Machine-learning estimates, not calculations

Formula & Symmetry & System & Method & Result \\
\hline
3C-silicon carbide & F$\bar{4}$3m & (Nb$_\text{Si}$–Ru$_\text{C}$) defect complex & surrogate hybrid DFT (HSE06) & binding energy (positive if they attract) (between neutral defects) 1.38 eV \\
ferroelectric orthorhombic hafnia & - & (Lu$_\text{Hf}$–Sc$_\text{Hf}$) defect complex & ML-hybrid DFT (HSE06) & binding energy (positive if they attract) (Lu_Hf(0) + Sc_Hf(0) → Lu_Hf–Sc_Hf(0)) 0.83 eV \\
monoclinic zirconium dioxide & P2$_{1}$/c & (P$_\text{Zr}$–W$_\text{Zr}$) defect complex & ML-hybrid DFT (HSE06) & binding energy (positive if they attract) (P_Zr(-1) + W_Zr(0) → P_Zr–W_Zr(-1)) 0.26 eV \\
wurtzite GaN & P63mc & Sc on Ga's site next to Ti on Ga's site & estimated hybrid DFT (HSE06) & binding energy (positive if they attract) (between neutral defects) 0.13 eV \\